Estimates, from a fitted model

Parameter used for Mn1 S3 Zr1 — ML-estimated E_g: 1.99 electronvolts